Surrogate-model predictions

P63/mmc RhTe(10-11) on P63/mmc TiSe(10-10)
functional: ML-predicted r²SCAN+rVV10
work of separation W_sep: 1.35 J m⁻²

film of Zr5Te4(100) on LaMg(110)
functional: ML-predicted r²SCAN+rVV10
work of separation W_sep: 1.13 J m⁻²

film of TiRe(110) on ZrS2(0001)
functional: ML-predicted r²SCAN+rVV10
remark: this method failed a lab check: work of separation
work of separation W_sep: 2.45 J m⁻²

I4/mmm MoSi2(101) on Im-3m K(110)
functional: ML-predicted r²SCAN+rVV10
work of separation W_sep: 1.24 J m⁻²

film of Na(111) on In(101)
functional: ML-predicted r²SCAN+rVV10
work of separation W_sep: 0.88 J m⁻²

film of Ti2AlN(10-10) on WP2(010)
functional: ML-predicted r²SCAN+rVV10
work of separation W_sep: 1.91 J m⁻²

film of DyH2(111) on Rb2PtS2(011)
functional: ML-predicted r²SCAN+rVV10
remark: this method failed a lab check: work of separation
work of separation W_sep: 0.51 J m⁻²

film of LaSF(001) on SrBi2Ta2O9(100)
functional: ML-predicted r²SCAN+rVV10
work of separation W_sep: 1.11 J m⁻²